Surrogate-model predictions

a-Al₁₉.₈Zr₉.₂B₉.₂O₆₁.₈ was studied in ML-r²SCAN with HSE06's shift (remark: a learned potential made the glass; this method failed a lab check), where its predicted band gap energy by the Tauc method equals 5.5 eV.